At the ML-r²SCAN level, the (20-21) surface of CaAu4Ag6 (P-6m2) shows a surface energy of 0.87 J/m2. According to ML-r2SCAN+rVV10, the tetragonal ZrTiNb3In(111) surface (P4mm, No. 99) has a surface energy of 2.16 J/m2. At the ML-PBEsol level, the trigonal Li7BaBi(10-12) surface (P3m1, No. 156) shows a surface energy of 0.45 J/m2. According to ML-r2SCAN+D4, the orthorhombic Bi8Te9(111) surface (Pmmm, No. 47) has a surface energy of 0.30 J/m2. At the ML-r²SCAN level, the orthorhombic ZnGa2GeAsP3(110) surface (P2_12_12_1, No. 19) shows a surface energy of 0.84 J/m2. At the ML-r²SCAN level, the hexagonal LaZnAl(11-28) surface (P6_3/mmc, No. 194) shows a surface energy of 1.05 J/m2. According to ML-r²SCAN, the orthorhombic KCu4Zn8(131) surface (Cccm, No. 66) has a surface energy of 0.92 J/m2. At the ML-r²SCAN level, the orthorhombic Cs2LiNbS4(011) surface (Fddd, No. 70) shows a surface energy of 0.14 J/m2.